Estimates from a network trained on simulations for known or invented materials (not calculations):

With ML-r2SCAN, with HSE06's ε∞, we obtain for Sc3Ga4Se3S6 (space group P2_1) a static dielectric constant of 12.6.
With ML-r2SCAN and PBEsol+U, we obtain for Hf3NiTe3PdS12 (space group P2_1/m) a static dielectric constant of 16.4.
With ML-r2SCAN+U and HSE06, we obtain for zinc nickel fluoride (ZnNiF6) (space group R-3) a static dielectric constant of 6.41.
Calculations on chromium titanium tungsten oxide (Cr3Ti2WO16) (space group P-1) with ML-r2SCANh yield a static dielectric constant of 25.2.
With ML-r2SCAN and r2SCAN+rVV10, we obtain for K2SnS3 (potassium trithiostannate) (space group P-1) a static dielectric constant of 7.4.
With ML-r2SCAN+U, we obtain for Sr2CoVO6 (space group I4/m) a static dielectric constant of 54.4.
With ML-HSE06, we obtain for DyAlO3 (dysprosium orthoaluminate) (space group Pnma) a static dielectric constant of 16.4.
With ML-r2SCAN, we obtain for potassium niobium oxide (KNb13O33) (space group P1) a static dielectric constant of 36.9.
Calculations on barium molybdenum fluoride (BaMoF7) (space group P2_1) with ML-r2SCAN+U and HSE06 yield a static dielectric constant of 9.5.
Calculations on CsIn3 (space group I-4m2) with ML-r2SCAN yield a static dielectric constant of 34.7.
Calculations on Cd4OSe2S (space group I-42m) with ML-r2SCAN and r2SCAN+rVV10 yield a static dielectric constant of 11.1.
Calculations on CsTm14TaTe7Se17 (space group P2_1/m) with ML-r2SCAN and r2SCAN+rVV10 yield a static dielectric constant of 14.7.